Estimated by a model fitted to DFT

hexagonal La(0001) grown on B1 NaI(100) was studied in surrogate r2SCAN+rVV10 (remark: this method failed a lab check: work of separation), where its work of separation equals 0.5 J/m². Pnma CaTiO3(100) on P-4m2 Si3Ge(112) [diamond structure (110)] was studied in surrogate r2SCAN+rVV10, where its work of separation equals 1.9 J/m². cubic CaS(100) grown on rhombohedral RbSmSe2(10-14) was studied in surrogate r2SCAN+rVV10, where its work of separation equals 0.5 J/m². P6322 Ni3N(11-21) on I-42m Ag2BaGeS4(110) was studied in surrogate r2SCAN+rVV10 (remark: this method failed a lab check: work of separation), where its work of separation equals 1.7 J/m². Fd-3m ZrW2(110) on R-3 Y6WO12(10-11) was studied in surrogate r2SCAN+rVV10 (remark: this method failed a lab check: work of separation), where its work of separation equals 2.2 J/m². cubic AlSb(100) grown on cubic NaF(100) was studied in surrogate r2SCAN+rVV10, where its work of separation equals 0.5 J/m². Within surrogate r2SCAN+rVV10, bcc Mo(100) grown on tetragonal CuAl2(211) is found to have a work of separation of 4.1 J/m². Within surrogate r2SCAN+rVV10, trigonal MgAl2C2(0001) grown on cubic CdTe(111)B is found to have a work of separation of 0.7 J/m². cubic TbHg(100) grown on cubic GaSb(110) was studied in surrogate r2SCAN+rVV10 (remark: this method failed a lab check: work of separation), where its work of separation equals 2.2 J/m². Within surrogate r2SCAN+rVV10, P63/mmc Mg(0001) on I4/mmm Pt2Si(101) is found to have a work of separation of 2.6 J/m². Within surrogate r2SCAN+rVV10, Ag(111) on ZrO2(100) (polar orthorhombic hafnia structure) (remark: this method failed a lab check: a work of adhesion's change between two substrates) is found to have a work of separation of 0.7 J/m². Pm-3m RuAl(110) on Pm-3m Ti3InN(100) was studied in surrogate r2SCAN+rVV10, where its work of separation equals 4.2 J/m². cubic SrTl(110) grown on cubic LaH2(111) was studied in surrogate r2SCAN+rVV10, where its work of separation equals 1 J/m². Rh(001) on MgSiN2(100) (β-NaFeO2 structure) was studied in surrogate r2SCAN+rVV10 (remark: this method failed its lab check), where its work of separation equals 2.9 J/m². trigonal Sb2Te(0001) grown on TaN(10-11) (P-6m2) was studied in surrogate r2SCAN+rVV10, where its work of separation equals 2.5 J/m². Within surrogate r2SCAN+rVV10, CuAu(101) on VN(110) (rock salt structure) (remark: this method has passed no lab check, and failed one on pairs that react) is found to have a work of separation of 2.3 J/m².